At the ML-r²SCAN level, Ag3Cu3Mg4Y2 [P-43m, cubic] shows a bare plasma frequency ωpl of 4.7 eV.
At the ML-r²SCAN level, CaY12Co6 [Im-3] shows a bare plasma frequency ωpl of 1.4 eV.